crystal	space group	system	theory	remark	result
AuTi3La10LiO23	P1	-	ML-r2SCAN	-	heat of formation -3.39 eV per atom
Pd2As on top of InAlP2 (001)	-	-	ML-r2SCAN	-	energy per unit interface area 0.43 J/m^2
LiBTeO5	P21/c	F substitutional on O (FO)	ML-r2SCAN with HSE06 band edges	further charges may be stable	transition level ε(+1/0) measured from the VBM 3.17 eV
Sr2SeH2	P-3m1	(01-12) surface	ML-r2SCAN	-	surface energy σ 0.47 J/m^2
amorphous In36Nb30Mg17Sn17 oxide	-	-	ML-r2SCAN+rVV10	a learned potential made the glass	volumetric mass density 5.70 g/cm^3
Ag3RbTe2	P21212	-	ML-HSE06+D3	-	estimated band-gap energy 0.84 eV
a-Se0.4Te0.3Si0.16As0.14	-	-	an ML model of a learned potential	-	volumetric mass density 4.19 g/cm^3
Ag3Ti2ScZr2La2	P-4m2	-	ML-r2SCAN	-	bulk modulus B 72 GPa